Machine-learning estimates for real and hypothetical materials (not calculations).

orthorhombic Ta10Ge6C in Pmmn, orthorhombic
functional: ML-DFT (r2SCAN)
longitudinal elastic wave velocity (v_l): 5.06 km/s